Output of a DFT surrogate for known or invented materials:

| Crystal | Functional | Unrelaxed W_sep [J m-2] |
|---|---|---|
| monolayer HfS2 on Zn(10-10) | ML-r2SCAN+rVV10 | 0.43 |
| monolayer BiOI supported on Re (10-10) | ML-r2SCAN+rVV10 | 0.81 |
| monolayer InSe supported on NiAl (110) | ML-r2SCAN+rVV10 | 0.37 |
| monolayer HfSe2 supported on Ir (100) | ML-r2SCAN+rVV10 | 1.54 |
| monolayer GaS supported on ZrSiS | ML-r2SCAN+rVV10 | 0.26 |
| monolayer Bi2Se3 on Au(110) | ML-r2SCAN+rVV10 | 0.82 |
| monolayer GaTe supported on IrTe2 | ML-r2SCAN+rVV10 | 0.27 |
| monolayer WSe2 supported on TiS2 | ML-r2SCAN+rVV10 | 0.31 |